Estimated by a model fitted to DFT

Calculations on a single Li interstitial immediately neighbouring a vacant O site in α-Al2O3 with surrogate HSE06 (remark: shallow levels aren't counted) yield a location of ε(+3/+1) above the valence band edge of 3.01 eV.

Calculations on a nearest-neighbor pair of substitutional P on the Si sublattice and substitutional In on the Si sublattice in 4H-SiC with surrogate HSE06 (remark: shallow levels aren't counted) yield a thermodynamic +1/0 level above the valence band of 0 eV.